Machine-learning estimates, not calculations

Calculations on P213 CoSi(110) on P4/mmm PdHg(101) with ML-r²SCAN+rVV10 yield a work of separation (WoS) of 2.3 J m-2.
Calculations on the Pt2Ge (10-11)/Zr2Si (001) interface with ML-r²SCAN+rVV10 yield a work of separation (WoS) of 4.66 J m-2.
With ML-r²SCAN+rVV10, we obtain for the PdCu3 (100)/ZrSi (010) interface a work of separation (WoS) of 4.15 J m-2.
Calculations on the ZnSe (110)/tetragonal GeO2 (101) interface with ML-r²SCAN+rVV10 yield a work of separation (WoS) of 0.36 J m-2.
With ML-r²SCAN+rVV10, we obtain for Fm-3m Cs2PbCl6(100) on I-42d AgGaTe2(110) a work of separation (WoS) of 0.16 J m-2.
Calculations on Fm-3m ScB12(100) on I4/mcm Cr5B3(001) with ML-r²SCAN+rVV10 yield a work of separation (WoS) of 6.18 J m-2.
Calculations on Pm-3m HoRh(110) on C2/m MgV2O6(001) with ML-r²SCAN+rVV10 (remark: this method failed a lab check: work of separation) yield a work of separation (WoS) of 2.15 J m-2.
With ML-r²SCAN+rVV10, we obtain for the BaAg5 (0001)/TiTe2 (0001) interface a work of separation (WoS) of 1.04 J m-2.
With ML-r²SCAN+rVV10, we obtain for the MoB2 (10-14)/InTe (111) interface a work of separation (WoS) of 1.48 J m-2.
Calculations on the Hf3Si2 (110)/PtCoO2 (0001) interface with ML-r²SCAN+rVV10 yield a work of separation (WoS) of 7.34 J m-2.
With ML-r²SCAN+rVV10, we obtain for the VB2 (10-12)/PtSi (101) interface a work of separation (WoS) of 3.19 J m-2.
Calculations on the ZnO (0001)B/MgAl2C2 (0001) interface with ML-r²SCAN+rVV10 yield a work of separation (WoS) of 2.72 J m-2.
Calculations on the Cu (111)/TaB (111) interface with ML-r²SCAN+rVV10 yield a work of separation (WoS) of 3.73 J m-2.
With ML-r²SCAN+rVV10, we obtain for the Nd2S3 (101)/Sm2O2Te (103) interface a work of separation (WoS) of 0.84 J m-2.
Calculations on Pm-3m HfRu(111) on P42/mnm RuO2(101) with ML-r²SCAN+rVV10 yield a work of separation (WoS) of 4.71 J m-2.
Calculations on Fm-3m CeO2(111) on I4/mcm TlInSe2(211) with ML-r²SCAN+rVV10 yield a work of separation (WoS) of 0.52 J m-2.
With ML-r²SCAN+rVV10, we obtain for the Nb5Se4 (100)/cubic CdS (110) interface (remark: this method failed a lab check: work of separation) a work of separation (WoS) of 0.31 J m-2.
With ML-r²SCAN+rVV10, we obtain for the AlB2 (0001)/ScB12 (110) interface a work of separation (WoS) of 3.15 J m-2.
With ML-r²SCAN+rVV10, we obtain for the YAg (111)/PbI2 (0001) [4H polytype] interface (remark: this method failed a lab check: work of separation) a work of separation (WoS) of 0.87 J m-2.
With ML-r²SCAN+rVV10, we obtain for NiAl(110) on Sr-ended SrZrO3(101) (orthorhombic perovskite structure) (remark: this method failed a lab check: a work of adhesion's change between two substrates) an interfacial cleavage energy of 1.44 J m-2.
Calculations on the MgV2O6 (001)/monoclinic HfO2 (10-1) interface with ML-r²SCAN+rVV10 yield a work of separation (WoS) of 1.82 J m-2.
Calculations on Im-3m K(110) on P-6m2 MoC(11-20) with ML-r²SCAN+rVV10 yield a work of separation (WoS) of 1.11 J m-2.
With ML-r²SCAN+rVV10, we obtain for the La2BiO2 (101)/WSi2 (101) interface a work of separation (WoS) of 1.42 J m-2.
With ML-r²SCAN+rVV10, we obtain for Fd-3m Si(110) on P2/c Lu2WO6(001) a work of separation (WoS) of 1.9 J m-2.
Calculations on P4/mmm CoPt(100) on P-6m2 MoP(10-10) with ML-r²SCAN+rVV10 yield a work of separation (WoS) of 3.75 J m-2.
With ML-r²SCAN+rVV10, we obtain for the TiSi2 (010) [Cmcm]/RbCaF3 (100) interface (remark: this method failed a lab check: work of separation) a work of separation (WoS) of 1.02 J m-2.
With ML-r²SCAN+rVV10, we obtain for P63/mmc Ru(10-10) on R-3m SrCN2(01-12) (remark: this method failed a lab check: work of separation) a work of separation (WoS) of 1.19 J m-2.
With ML-r²SCAN+rVV10, we obtain for Pm-3n Mo3Ga(100) on Fm-3m Ir(110) a work of separation (WoS) of 5.76 J m-2.
With ML-r²SCAN+rVV10, we obtain for I4/mmm MoSi2(110) on Pm-3m CoGa(111) a work of separation (WoS) of 4.4 J m-2.
With ML-r²SCAN+rVV10, we obtain for the Ir2P (110)/Si (100) interface (remark: this method failed a lab check: work of separation) a work of separation (WoS) of 3.76 J m-2.
Calculations on the TaNi2 (112)/NiF2 (110) interface with ML-r²SCAN+rVV10 (remark: this method failed a lab check: work of separation) yield a work of separation (WoS) of 1.3 J m-2.
Calculations on the Ti2AlN (0001)/FeNi (001) interface with ML-r²SCAN+rVV10 yield a work of separation (WoS) of 5.11 J m-2.